Properties predicted by machine learning for known or invented materials (not first-principles results)

Calculations on the (101̄) surface plane of ordered Cd₀.₅Zn₀.₅Sb (P2₁/c) (from the bulk band edges) with ML-DFT-r2SCAN yield an IP of 4.5 eV.
Calculations on the (001) surface plane of Sr₂AsMoO₆ (C2/m) (from the bulk band edges) with ML-r2SCAN+U yield an IP of 3.5 eV.
With ML-DFT-HSE06, we obtain for the (110) surface plane of B₂AsN (I4̄2d) (from the bulk band edges) an IP of 5.5 eV.
With ML-DFT-HSE06, we obtain for the (101̄4) surface plane of GeAsTe₃ (R3̄) (from the bulk band edges) an IP of 5.1 eV.
With ML-DFT-r2SCAN, we obtain for the (100) surface plane of niobium dioxide fluoride (NbO₂F) (P4₂/m) (from the bulk band edges) an IP of 9.1 eV.
With ML-r2SCAN+rVV10, we obtain for the (100) surface plane of caesium tetrabromozincate (Cs₂ZnBr₄) (Pnma) (from the bulk band edges) an IP of 6.2 eV.
With ML-DFT-r2SCAN, we obtain for the (100) surface of NiTa2O6 (C2/m) (from the bulk band edges) an IP of 6.7 eV.
With ML-DFT-HSE06, we obtain for the (102) surface plane of ZnCaCd₂S₄ (I4̄2m) (from the bulk band edges) an IP of 6.5 eV.
Calculations on the (100) surface plane of ordered Hg₀.₅Zn₀.₅Se (Pmn2₁) (from the bulk band edges) with ML-DFT-HSE06 yield an IP of 5.8 eV.
With ML-DFT-HSE06, we obtain for the (001) surface plane of Sr₃Be₂O₅ (P2₁/c) (from the bulk band edges) an IP of 5.3 eV.
Calculations on the (011̄2) surface plane of yttrium sesquioxide (Y₂O₃) (R3̄c) (from the bulk band edges) with ML-DFT-HSE06 yield an IP of 5.9 eV.
Calculations on the (001) surface plane of TcTaO₂F₈ (P2₁/c) (from the bulk band edges) with ML-r2SCAN+rVV10 yield an IP of 10.3 eV.
With ML-DFT-HSE06, we obtain for the (10-1) surface of SrAg2CdF6 (P21/c) (from the bulk band edges) an IP of 7.2 eV.
Calculations on the (0001) surface plane of CaAgP (P6₃/mmc) (from the bulk band edges) with ML-DFT-r2SCAN yield an IP of 1.7 eV.
Calculations on the (101) surface plane of Sr₂MgGa₆O₁₂ (I4₁/a) (from the bulk band edges) with ML-DFT-HSE06 yield an IP of 7.3 eV.
Calculations on the (100) surface plane of KCu₂NbS₄ (Ama2) (from the bulk band edges) with ML-DFT-r2SCAN yield an IP of 4.5 eV.